These calculated values have been blurred a little, so none is exact.

Estimated segregation energy (from the interior of Si0.5Ge0.5) for F in an interfacial interstitial site of the Si₀.₅Ge₀.₅/Si(001) heterostructure (sheet concentration of 0.84×10¹⁴ atoms/cm²) (remark: the alloy is an ordered stand-in) (approximate DFT-r2SCAN): 0.10 eV.
For K in an hcp Co matrix (T = 800 K), the free energy of segregation to grain boundaries at the approximate DFT-r2SCAN level of theory is -1.74 eV.
For the In₀.₂₅Ga₀.₇₅N-on-GaN(0001) heterointerface, the valence band offset (In0.25Ga0.75N less GaN) expected from approximate DFT-r2SCAN is about 0.01 eV.
For a β-Ga₂O₃/β-AlGaO₃ heterostructure, strained to β-Al₀.₇₅Ga₁.₂₅O₃ (2̄01), the approximate dielectric-dependent hybrid with spin–orbit coupling electron barrier from the first layer into the second is 0.91 eV.
The valence offset (film less substrate) for tetragonal BaSe₃(001) covered by cubic CuCl(100), according to approximate r2SCAN+rVV10 with HSE06 band edges, is 0.14 eV.
Approximate DFT-r2SCAN puts the activation energy of diffusion for vacancy-mediated Cu diffusion on the Al sublattice in fcc aluminum (#225) at 1.6 eV.
We report the approximate DFT-r2SCAN partition energy (inside AlAs less inside GaAs) for O_As at the AlAs/GaAs(001) interface (sheet concentration of 1.56×10¹⁴ atoms/cm²) (remark: a nearly equal site gives another shift) as about -1.0 eV.
Approximate DFT-HSE06 energy relative to the main interface site (as an interstitial, in the interior of Al0.5Ga0.5As) for Cu as an interstitial at the interface of Al0.5Ga0.5As on GaAs(001) (1.56×10¹⁴ per cm²): 0.02 eV.
The approximate DFT-HSE06 data give the migration barrier (in all three dimensions) for Moᵢ migration in bixbyite scandium oxide (#206, doubly positive, unpaired electrons: 2) as about 2.46 eV.
Note that the approximate r2SCAN+rVV10 with HSE06 band edges valence offset (film less substrate) for cubic AlSb(110) covered by SiO₂(100) [P4₁2₁2] is about -4.1 eV.
At the approximate r2SCAN+rVV10 with HSE06 band edges level, the valence offset (film less substrate) for tetragonal SnO(001) covered by trigonal Si₃N₄(101̄0) is -1.72 eV.
